Surrogate-model predictions

[ML-estimated r2SCAN] Se2 W1 in P6₃/mmc, Taᵢ migration, bulk 2H, doubly positive: migration barrier = 1.63 eV
[estimated r2SCAN] N4 Si3 in P6₃/m, Cᵢ migration, β-phase, doubly positive: migration barrier = 1.04 eV
[ML-r2SCAN] Al5 O12 Y3 in Ia3̄d, Clᵢ migration, garnet, triply positive: migration barrier = 1.56 eV
[ML-predicted r2SCAN] Ru in P63/mmc, W migration by the vacancy mechanism, hcp, on Ru's site, paired with a vacancy of Ru: migration barrier = 2.49 eV
[ML-estimated r2SCAN] O2 Ti1 in I4₁/amd, migration of the Se(O)–Vac(O) pair, anatase, doubly positive: migration barrier = 2.18 eV
[ML-r2SCAN] Ca1 F2 in Fm3̄m, Nᵢ migration, fluorite-type, net charge 0: migration barrier = 0.56 eV
[ML-predicted r2SCAN] N1 Zr1 in Fm3̄m, migration of the Mn(N)–Vac(N) pair, rock-salt: migration barrier = 3.88 eV
[ML-estimated HSE06] Ga2 O3 in C2/m, migration of the Li(Ga)–Vac(Ga) pair, β-phase, net charge -5: migration barrier = 1.55 eV
[surrogate HSE06] S1 Zn1 in F4̄3m, Pdᵢ migration, zinc-blende, doubly positive: migration barrier = 0.72 eV
[ML-predicted HSE06] Cd1 Te1, Crᵢ migration, singly positive: migration barrier = 0.53 eV
[ML-r2SCAN] Hf1 O4 Si1 in I4₁/amd, migration of the P(O)–Vac(O) pair, zircon-type, net charge 0: migration barrier = 3.19 eV
[ML-estimated r2SCAN] Al1 As1, Ruᵢ migration, doubly positive: migration barrier = 1.58 eV
[ML-predicted r2SCAN] GeO2 in P3121, Se migration by the interstitial mechanism, α-quartz, charge +2: migration barrier = 0.97 eV
[ML-estimated HSE06] Te1 Zn1, Hfᵢ migration, triply positive: migration barrier = 1.54 eV
[surrogate r2SCAN] Ag, migration of the Re(Ag)–Vac(Ag) pair: migration barrier = 1.04 eV
[ML-predicted HSE06] C1 Si1 in P6₃mc, migration of the Bi(Si)–Vac(Si) pair, 4H, singly negative: migration barrier = 4.66 eV
[ML-predicted r2SCAN] CoSi2 in Fm-3m, Mg migration by the vacancy mechanism, fluorite-type, on Si's site, paired with a vacancy of Si: migration barrier = 1.89 eV
[estimated r2SCAN] O3 Sc2 in Ia3̄, Ptᵢ migration, bixbyite, net charge 0: migration barrier = 1.36 eV
[ML-predicted HSE06] C in Fd3̄m, Coᵢ migration, diamond-cubic, doubly positive: migration barrier = 1.06 eV
[ML-predicted r2SCAN] Ge in Fd-3m, Si migration by the interstitial mechanism, diamond-cubic, charge 0: migration barrier = 0.64 eV
[ML-r2SCAN] Si, migration of the Mn(Si)–Vac(Si) pair, singly positive: migration barrier = 1.38 eV
[ML-predicted r2SCAN] SiGe in F-43m, Co migration by the interstitial mechanism, ordered zinc-blende, charge +1: migration barrier = 0.59 eV
[surrogate r2SCAN] Al2 O3 in C2/m, migration of the Li(Al)–Vac(Al) pair, θ-phase, net charge -5: migration barrier = 2.26 eV
[ML-estimated r2SCAN] F1 O1 Y1 in R3̄m, Caᵢ migration, rhombohedral, doubly positive: migration barrier = 1.75 eV
[ML-predicted HSE06] B1 N1 in F4̄3m, Beᵢ migration, zinc-blende, doubly positive: migration barrier = 1.44 eV
[surrogate r2SCAN] Ga1 P1, Beᵢ migration, doubly positive: migration barrier = 0.68 eV
[ML-predicted HSE06] La2O3 in P-3m1, Ta migration by the interstitial mechanism, hexagonal, charge +2: migration barrier = 1.72 eV
[ML-predicted r2SCAN] Co in P6₃/mmc, migration of the Ni(Co)–Vac(Co) pair, hcp: migration barrier = 0.81 eV
[surrogate r2SCAN] As1 B1 in F4̄3m, migration of the C(B)–Vac(B) pair, zinc-blende, net charge 0: migration barrier = 3.65 eV
[estimated r2SCAN] Hf1 O2 in P2₁/c, migration of the S(O)–Vac(O) pair, monoclinic, doubly negative: migration barrier = 3.36 eV
[estimated r2SCAN] ZnSe in F-43m, Pt migration by the interstitial mechanism, zinc-blende, charge 0: migration barrier = 0.71 eV
[ML-predicted HSE06] O1 Zn1, Siᵢ migration, doubly positive: migration barrier = 1.05 eV